Surrogate-model predictions for known or invented materials (not simulated directly):

Calculations on the (10-2) surface of LiNdO2 (P21/c) (from the bulk band edges) with ML-DFT (r2SCAN) (remark: 4f levels left out) yield an ionization energy of 4.84 eV. With ML-DFT (r2SCAN), we obtain for the (110) surface of Y2ReO6 (P42/mnm) (from the bulk band edges) an ionization energy of 4.87 eV. With ML-r2SCAN+rVV10, we obtain for the (100) face of Ga2HgSe4 (No. 82) (from the bulk band edges) an ionization energy of 6.57 eV. With ML-DFT (r2SCAN), we obtain for the (010) face of SnB3O6 (No. 14) (from the bulk band edges) an ionization energy of 7.26 eV.